# Learned estimates of DFT results for real and hypothetical materials

ML-r2SCAN+rVV10 gives non-crystalline Al–Y–Ta–O (24.9 at.% Al, 7.2 at.% Y, 5.7 at.% Ta and 62.3 at.% O) (remark: a learned potential made the glass) a density of 4.7 g/cm³.
ML-r2SCAN with HSE06 band edges predicts that GaN(101̄0) with a Nb₃Pt overlayer (remark: this method failed a lab check) has an electron barrier of 0.9 eV.
ML-HSE06 hybrid DFT gives BiInGe₂Te₆ (R3) an electronic permittivity of 13.
ML-r2SCAN+rVV10 predicts that the CuC₆O₄La₆H₄ (1 1 0) surface (Cm) has an ionization energy of 3.5 eV.
ML-r2SCAN+rVV10 predicts that a RuAl(110) coating on aluminium diboride-structured MgB₂(101̄1) (remark: this method failed a lab check) has a work of separation of 3.4 J/m².
ML-r2SCAN meta-GGA predicts that Y₃SbO₆ (R3̄) has an electronic permittivity of 4.5.
ML-r2SCAN+rVV10 gives KNaPtTe₂ (Cmc2₁) a mean electron effective mass of 0.5 m_e.
ML-r2SCAN+rVV10 gives non-crystalline Y–Si–O (31.2 at.% Y, 7.3 at.% Si and 61.5 at.% O) (remark: a learned potential made the glass) a Young's modulus of 107 GPa.
ML-r2SCAN meta-GGA gives Ag2MnSnSe2Te2 (C2) (remark: without LO-TO splitting) a highest zone-center phonon frequency of 222 cm-1.
an ML model of a learned potential predicts that amorphous Si52Y39Mg9 oxide has a density of 3.6 g/cm³.
ML-r2SCAN+U predicts that the (100) surface of NiV4O11 (P21/c) (from the bulk band edges) has an ionization energy of 8.8 eV.
ML-r2SCAN+rVV10 predicts that LuOF (R-3m) has a hole mass of 2.7 m_e.
ML-HSE06 hybrid DFT predicts that CsPbI₂Cl₆ (P1̄) has a predicted band gap of 1.6 eV.
ML-r2SCAN meta-GGA gives PaCoGe (F4̄3m) (remark: without LO-TO splitting) a highest zone-center phonon frequency of 202 cm-1.
ML-HSE06 with spin-orbit coupling gives Y₇Au₃S₁₂ (P2/c) a predicted band gap of 2.0 eV.
ML-r2SCAN+U predicts that BaCrReO₆ (P312) has a bulk modulus of 99 GPa.
ML-r2SCAN meta-GGA predicts that Si(100) with an YNi₃ overlayer, with segregated Pt has an interface energy of -0.7 J/m².
ML-r2SCAN and r2SCAN+rVV10 gives Zn3Al2Te6 (R3) an electronic permittivity of 7.4.
ML-r2SCAN meta-GGA gives non-crystalline Si–Ta–Y–O (17.8 at.% Si, 11.5 at.% Ta, 2.5 at.% Y and 68.2 at.% O) (remark: a learned potential made the glass) a formation energy of -3.0 eV/atom.
ML-r2SCAN+rVV10 with HSE06 band edges predicts that an As-for-W substitution (As(W)) in tungsten disulfide (WS₂) (P6₃/mmc) (in the growth that favours it most) (remark: further charges may be stable) has a formation energy with Fermi level in mid gap of 3.2 eV.
ML-r2SCAN+rVV10 gives the (11-2) surface of Rh2Ti3Se8 (C2/m) a work function of 5.2 eV.
ML-r2SCAN meta-GGA gives diamond(111) with a Sc₂Pt overlayer an interface energy of 2.6 J/m².
ML-r2SCAN meta-GGA predicts that cubic sodium magnesium fluoride has a mean electron effective mass of 0.5 m_e.
ML-r2SCAN meta-GGA predicts that Ti₅B₈C (R3̄m) has a plasma frequency of 3.7 eV.